Q: What does ML-DFT-r2SCAN give for tetragonal Hf$_{11}$Zr$_{2}$Si$_{4}$C$_{12}$ (space group P4/mmm)?
A: The electrical resistivity at 300 K is 25.5 μΩ·cm.

Task: estimate the ML-DFT-r2SCAN result for cubic In$_{2}$AgSn (space group F$\bar{4}$3m).
Answer: electrical resistivity at 300 K 14.5 μΩ·cm

Q: What does ML-DFT-r2SCAN give for orthorhombic YCuIn$_{4}$ (space group Cmmm)?
A: The electrical resistivity at 300 K is 19.5 μΩ·cm.

Task: estimate the ML-DFT-r2SCAN result for BaNi2Si2 (space group Cmcm).
Answer: electrical resistivity at 300 K 24.9 μΩ·cm

Q: What does ML-DFT-r2SCAN give for tetragonal Fe$_{2}$Pd$_{2}$N (space group P4/mmm)?
A: The electrical resistivity at 300 K is 28.4 μΩ·cm.

Task: estimate the ML-DFT-r2SCAN result for monoclinic BaTi$_{5}$C$_{6}$ (space group C2/m).
Answer: electrical resistivity at 300 K 37.0 μΩ·cm

Task: estimate the ML-DFT-r2SCAN result for Zr3VN4 (space group R-3m).
Answer: electrical resistivity at 300 K 51 μΩ·cm

Q: What does ML-PBEsol + spin-orbit coupling give for fcc elemental lead?
A: The electrical resistivity at 300 K is 18.2 μΩ·cm.

Task: estimate the ML-DFT-r2SCAN result for tetragonal Sc$_{2}$Ta$_{2}$Sn (space group P4/mbm).
Answer: electrical resistivity at 300 K 79 μΩ·cm

Task: estimate the ML-DFT-r2SCAN result for ScZr3 (space group Pmmn).
Answer: electrical resistivity at 300 K 54 μΩ·cm

Task: estimate the ML-DFT-PBEsol result for orthorhombic MgNAl$_{4}$ (space group Cmmm).
Answer: electrical resistivity at 300 K 10.0 μΩ·cm

Task: estimate the ML-DFT-r2SCAN result for Ba6Na12Mn2RuN9 (space group P63/mcm).
Answer: electrical resistivity at 300 K 65 μΩ·cm

Task: estimate the ML-PBEsol + spin-orbit coupling result for tetragonal Pt$_{5}$AgSi (space group P4/mmm).
Answer: electrical resistivity at 300 K 16.6 μΩ·cm

Task: estimate the ML-DFT-r2SCAN result for MnAl3Si2 (space group Pbcn).
Answer: electrical resistivity at 300 K 78 μΩ·cm

Q: What does ML-DFT-r2SCAN give for Ta2Al3Ge3Ir5 (space group Pmma)?
A: The electrical resistivity at 300 K is 35.8 μΩ·cm.

Task: estimate the ML-DFT-r2SCAN result for hexagonal DyBSb (space group P$\bar{6}$2m).
Answer: electrical resistivity at 300 K 38.9 μΩ·cm

Q: What does ML-DFT-r2SCAN give for orthorhombic Sr$_{3}$Ge$_{7}$ (space group Cmmm)?
A: The electrical resistivity at 300 K is 70 μΩ·cm.

Task: estimate the ML-DFT-r2SCAN result for Y4RuTe3 (space group Cmmm).
Answer: electrical resistivity at 300 K 89 μΩ·cm

Q: What does ML-DFT-r2SCAN give for Nb2VC2 (space group C2/m)?
A: The electrical resistivity at 300 K is 26.5 μΩ·cm.

Task: estimate the ML-PBEsol + spin-orbit coupling result for beta-tantalum heminitride.
Answer: electrical resistivity at 300 K 30.0 μΩ·cm

Q: What does ML-DFT-PBEsol give for cubic Gd$_{3}$Y$_{6}$Au$_{2}$ (space group Im$\bar{3}$m)?
A: The electrical resistivity at 300 K is 176 μΩ·cm.

Task: estimate the ML-DFT-r2SCAN result for Y3IrGe2 (space group Cmcm).
Answer: electrical resistivity at 300 K 84 μΩ·cm

Q: What does ML-DFT-r2SCAN give for tetragonal YRu$_{2}$Zn$_{2}$B (space group P4/mmm)?
A: The electrical resistivity at 300 K is 32.3 μΩ·cm.

Task: estimate the ML-DFT-r2SCAN result for orthorhombic ScPd$_{2}$ (space group Fddd).
Answer: electrical resistivity at 300 K 14.0 μΩ·cm

Q: What does ML-DFT-r2SCAN give for cubic TbHf$_{6}$Zr$_{3}$Al$_{6}$Co$_{8}$ (space group Fm$\bar{3}$m)?
A: The electrical resistivity at 300 K is 130 μΩ·cm.

Q: What does ML-DFT-r2SCAN give for tetragonal BaRh$_{4}$P$_{2}$ (space group P4$_{2}$/mnm)?
A: The electrical resistivity at 300 K is 50 μΩ·cm.

Task: estimate the ML-DFT-r2SCAN result for monoclinic Y$_{3}$TaNi$_{2}$SeS$_{3}$ (space group Cc).
Answer: electrical resistivity at 300 K 108 μΩ·cm

Task: estimate the ML-DFT-r2SCAN result for monoclinic MgIn$_{4}$Se$_{3}$ (space group P2/c).
Answer: electrical resistivity at 300 K 109 μΩ·cm

Q: What does ML-DFT-r2SCAN give for TmPdSn (space group P-62m)?
A: The electrical resistivity at 300 K is 33.4 μΩ·cm.

Q: What does ML-DFT-r2SCAN give for tetragonal Hf$_{2}$Ge (space group I4/mmm)?
A: The electrical resistivity at 300 K is 25.7 μΩ·cm.

Q: What does ML-DFT-r2SCAN give for Sr10Cu5Pt2Rh3 (space group P4/mmm)?
A: The electrical resistivity at 300 K is 29.1 μΩ·cm.

Task: estimate the ML-DFT-r2SCAN result for hexagonal TaMnSi (space group P$\bar{6}$2m).
Answer: electrical resistivity at 300 K 98 μΩ·cm